Surrogate-model predictions

{"formula": "P6322 BaAl2O4(0001) on Pna21 BeSiN2(010)", "xc": "surrogate r2SCAN+rVV10", "ideal work of separation [J/m²]": 2.92}
{"formula": "R3m CsGeI₃(112̄0) on Fd3̄m ZnRh₂O₄(110)", "xc": "surrogate r2SCAN+rVV10", "ideal work of separation [J/m²]": 1.86}
{"formula": "R3̄m SrSn₂As₂(0001) on P6₃mc ZnS(0001)A [4H polytype]", "xc": "surrogate r2SCAN+rVV10", "remark": "this method failed a lab check: work of separation", "ideal work of separation [J/m²]": 0.66}
{"formula": "P4/nmm PaAs₂(001) on I4̄2m Cu₂CdSnTe₄(001)", "xc": "surrogate r2SCAN+rVV10", "remark": "this method failed a lab check: work of separation", "ideal work of separation [J/m²]": 0.66}
{"formula": "P6₃/m Si₃N₄(101̄0) on Fm3̄m KH(110)", "xc": "surrogate r2SCAN+rVV10", "ideal work of separation [J/m²]": 1.45}
{"formula": "Pm3̄m NdZn(111) on Fddd BaAu₂P₄(001)", "xc": "surrogate r2SCAN+rVV10", "remark": "this method failed a lab check: work of separation", "ideal work of separation [J/m²]": 2.24}
{"formula": "Fddd RuGa2(111) on Immm Li2PdO2(001)", "xc": "surrogate r2SCAN+rVV10", "ideal work of separation [J/m²]": 1.25}
{"formula": "P6₃/mmc Sr(101̄1) on P4/mmm SrNb₄O₆(001)", "xc": "surrogate r2SCAN+rVV10", "ideal work of separation [J/m²]": 2.05}
{"formula": "P6₃/mcm Y₅Ge₃(0001) on P6/mmm TaB₂(101̄1)", "xc": "surrogate r2SCAN+rVV10", "ideal work of separation [J/m²]": 2.47}
{"formula": "Rh(001) on BaO(110) (rock salt structure)", "xc": "surrogate r2SCAN+rVV10", "remark": "this method failed a lab check: a work of adhesion's change between two substrates", "ideal work of separation [J/m²]": 1.55}
{"formula": "P63/mmc Os(0001) on Fm-3m Cs2TeCl6(110)", "xc": "surrogate r2SCAN+rVV10", "remark": "this method failed a lab check: work of separation", "ideal work of separation [J/m²]": 0.46}
{"formula": "P42/mnm MgF2(100) on Pbcn AlTaO4(010)", "xc": "surrogate r2SCAN+rVV10", "ideal work of separation [J/m²]": 1.05}
{"formula": "P6̄m2 NbN(101̄0) on P6₃mc MoN(101̄0)", "xc": "surrogate r2SCAN+rVV10", "ideal work of separation [J/m²]": 3.11}
{"formula": "I4/mcm Cr₅B₃(001) on I4₁/a SrWO₄(001)", "xc": "surrogate r2SCAN+rVV10", "remark": "this method failed a lab check: work of separation", "ideal work of separation [J/m²]": 2.16}
{"formula": "P6₃/mmc AuSn(101̄1) on P6₃/mmc PdTe(101̄0)", "xc": "surrogate r2SCAN+rVV10", "ideal work of separation [J/m²]": 1.02}
{"formula": "P3̄m1 TiSe₂(0001) on C2/m TaSb₂(201̄)", "xc": "surrogate r2SCAN+rVV10", "ideal work of separation [J/m²]": 0.44}
{"formula": "Cmcm NiB(010) on Pm-3m Na3OCl(110)", "xc": "surrogate r2SCAN+rVV10", "remark": "this method failed a lab check: work of separation", "ideal work of separation [J/m²]": 0.54}
{"formula": "Cmcm ZrGe₂(010) on Fm3̄m TiN(100)", "xc": "surrogate r2SCAN+rVV10", "ideal work of separation [J/m²]": 1.72}
{"formula": "P6₃/mmc Ru(0001) on P6₃/mmc Mo₂GaC(101̄0)", "xc": "surrogate r2SCAN+rVV10", "ideal work of separation [J/m²]": 2.89}
{"formula": "Pnma ZrPtGe(100) on Pa3̄ RuS₂(100)", "xc": "surrogate r2SCAN+rVV10", "remark": "this method failed a lab check: work of separation", "ideal work of separation [J/m²]": 3.17}
{"formula": "Pm-3m SrHg(110) on Pnma ZrGe(110)", "xc": "surrogate r2SCAN+rVV10", "ideal work of separation [J/m²]": 1.58}
{"formula": "P6̄m2 ZrTe(101̄0) on Pmmn Cu₃Al(021)", "xc": "surrogate r2SCAN+rVV10", "ideal work of separation [J/m²]": 0.91}
{"formula": "Cmcm HfGe2(010) on I4/mmm Dy2O2Te(102)", "xc": "surrogate r2SCAN+rVV10", "remark": "this method failed a lab check: work of separation", "ideal work of separation [J/m²]": 1.42}
{"formula": "film of Zn(0001) on Ga-terminated Ti₂GaC(0001)", "xc": "surrogate r2SCAN+rVV10", "remark": "this method has passed no lab check, and failed one on pairs that react", "ideal work of separation [J/m²]": 1.72}
{"formula": "Pnma IrSi(011) on Fm3̄m MgS(100)", "xc": "surrogate r2SCAN+rVV10", "remark": "this method failed a lab check: work of separation", "ideal work of separation [J/m²]": 0.97}
{"formula": "Fm3̄m Mg₂Sn(111) on P6₃/mmc InSe(0001)", "xc": "surrogate r2SCAN+rVV10", "ideal work of separation [J/m²]": 0.41}
{"formula": "Fd3̄m LiGa(110) on P4mm PbTiO₃(100)", "xc": "surrogate r2SCAN+rVV10", "remark": "this method failed a lab check: work of separation", "ideal work of separation [J/m²]": 1.21}
{"formula": "I4/m Zr₅Te₄(100) on Fd3̄m YPt₂(110)", "xc": "surrogate r2SCAN+rVV10", "ideal work of separation [J/m²]": 1.43}
{"formula": "I4/mcm Ta₂Ni(211) on I4₁md NbP(103)", "xc": "surrogate r2SCAN+rVV10", "ideal work of separation [J/m²]": 4.22}
{"formula": "P2₁3 RhSi(110) on Pmmn TaNi₃(001)", "xc": "surrogate r2SCAN+rVV10", "ideal work of separation [J/m²]": 3.77}
{"formula": "Fm3̄m ThN(111) on P4/mbm RbAlF₄(100)", "xc": "surrogate r2SCAN+rVV10", "remark": "this method failed a lab check: work of separation", "ideal work of separation [J/m²]": 0.78}
{"formula": "P63/mmc Ti(0001) on Fm-3m Fe3Al(100)", "xc": "surrogate r2SCAN+rVV10", "ideal work of separation [J/m²]": 4.49}